Estimates, from a fitted model

Columns: ML-estimated second-order elastic constant C44 [GPa]; ML-estimated heat conductivity [W/(m K)]; ML-estimated Vickers hardness [HV]
TiCo0.98Ni0.02 = 72, 35.0, 516
CoH2 = 69, 24.9, 460
LiHoSn4Rh = 37, 17.8, 350
Fm-3m Zr0.2Ti0.8N = 170, 47.7, 2000
CoZn = 110, 43.7, 280
Bi4PbSe7 = 23, 0.91, 100
ErCo2GeB2 = 90, 16.5, 1100
GaRh3 = 120, 20.3, 280